# Machine-learning estimates for known or invented materials

* VPd2 on 4H-SiC(000-1): ML-r2SCAN with HSE06 band edges (remark: this method failed a lab check) electron barrier height 1.17 eV
* K0.5Ag0.5NbO3/LaAlO3 on SrTiO3(001): an ML model of a dielectric-dependent hybrid with spin–orbit coupling (remark: this method failed a lab check) valence band offset of K0.5Ag0.5NbO3 with respect to LaAlO3 0.52 eV
* amorphous Hf71Ga29 oxide: ML-DFT (r2SCAN) (remark: a learned potential made the glass) ε(0) 16.9
* (Al,Y)Ox-inserted amorphous SiO2/HfO2 (inserted cations: 75% Al, 25% Y): ML-DFT (r2SCAN) (remark: a learned potential made the glass; this method failed a lab check; the HfO2 is largely crystalline) ΔVth -0.021 V
* InN–AlN heterointerface on a (0001) Al0.3125Ga0.6875N substrate: ML-HSE06 with spin–orbit coupling (remark: this method failed a lab check) conduction band offset of AlN with respect to InN 1.72 eV
* BaVO3F (Pnma, #62): ML-r2SCAN+rVV10, without spin-orbit coupling, over all directions conduction-band effective mass 3.3 m_0
* ordered Ti0.75Hf0.25N (Pm-3m, #221), Va(Ti)^{×}, under titanium-rich conditions: ML-DFT (r2SCAN) formation energy E_f 2.46 eV
* AgH36C23Se6I3Cl2 (C2/m): ML-r2SCAN+rVV10 estimated bandgap 1.45 eV
* amorphous Ga0.8Zr0.2O1.37N0.15 on 4H-SiC: ML-r2SCAN with hybrid band edges (remark: a learned potential made the glass; this method failed a lab check) CBO (Ga0.8Zr0.2O1.37N0.15 relative to 4H-SiC) -0.57 eV
* CrIn4MoN8 (P-1, #2): ML-DFT (r2SCAN) isotropic average of the lattice thermal conductivity tensor at room temperature without isotopic disorder (phonon Boltzmann equation, r2SCAN meta-GGA) 9.1 W m⁻¹ K⁻¹
* RuTa4N3 (P-6m2, #187), Va(N)^{×}, under nitrogen-rich conditions: ML-DFT (r2SCAN) formation energy E_f 2.56 eV
* Li4CrV3O8 (P21/c, #14), migration of the vanadium interstitial, ion charge: 1, path: the easiest: ML-r2SCAN+U on a learned potential's paths barrier height for migration 1.07 eV
* TiN (100) contact to ML SnSe: ML-r2SCAN+rVV10 with HSE06 band edges (remark: this method failed a lab check) electron barrier height 0.09 eV
* Pb(001) on YF3(010) (β-YF3 structure): ML-r2SCAN+rVV10 (remark: this method failed a lab check) separation work 0.25 J/m²
* Zr5Ge3/ZnO (0001) Schottky contact: ML-r2SCAN with HSE06 band edges (remark: this method failed a lab check) electron barrier height -0.77 eV
* K3P11 (P21/c): ML-DFT (r2SCAN) E_f -0.38 eV atom⁻¹
* Mn (P4132), dilute Pd solute: ML-DFT (r2SCAN) solution enthalpy referenced to the pure solute element -0.67 eV
* orthorhombic LaOS (201) on a cubic SiC2N4 (110) substrate: ML-r2SCAN+rVV10 with HSE06 band edges valence band offset of LaOS with respect to SiC2N4 1.96 eV
* HfTi2Be4Nb2C6(11-22) slab (P-3, #147): ML-DFT (PBEsol) γ_surf 2.46 J/m²
* W (Pm-3n), dilute Ti solute: ML-DFT (r2SCAN) solution enthalpy referenced to the pure solute element -0.39 eV
* Ca2Zn5GaRhAu5 (Pmn21, #31): ML-DFT (r2SCAN) unscreened plasma frequency 4.27 eV
* Ag5Ru2O9I2 (P63/mmc, #194): ML-DFT (r2SCAN) B0 72 GPa
* Cr (Im-3m, #229), isolated V solute atom: ML-DFT (r2SCAN) solution enthalpy referenced to the pure solute element 0.17 eV
* InxGa1−xAs (x = 0.9375)–In0.1875Al0.8125As0.4375Sb0.5625 heterointerface on a (001) GaSb substrate: ML-HSE06 with spin–orbit coupling (remark: this method failed a lab check) conduction band offset of In0.1875Al0.8125As0.4375Sb0.5625 with respect to In0.9375Ga0.0625As 1.24 eV
* amorphous Er26Te32Se42 (at.%): ML-r2SCAN with HSE06's shift (remark: a learned potential made the glass; this method failed a lab check) estimated optical gap E_opt from Tauc extrapolation 1.37 eV
* Co4NiPdF12 (P21/m): ML-r2SCAN+U hole effective mass 11.5 m_0
* amorphous Al31As21Se48 (at.%): ML-r2SCAN+rVV10 (remark: a learned potential made the glass) formation energy per atom (E_form) -0.67 eV atom⁻¹
* Sr2PdGe(001) slab (Amm2, #38): ML-DFT (r2SCAN) WF 2.07 eV
* NaInN (P63/mmc), Na and In on each other's sites, charge: 0: ML-DFT (r2SCAN) site-exchange energy for two neighboring atoms 1.53 eV
* amorphous SiO2–Al2O3–Ta2O5 (77.3 mol% SiO2, 16.6 mol% Al2O3, 6.1 mol% Ta2O5): ML-DFT (r2SCAN) (remark: a learned potential made the glass) estimated Eg (with band tails) 4.02 eV
* amorphous Al61Co35Si4 oxide: ML-DFT (r2SCAN) (remark: a learned potential made the glass) ε(0) 10.0
* Er3Zn7Ga4 (C2/m, #12): ML-DFT (r2SCAN) (remark: 4f levels left out) estimated bandgap 0.00 eV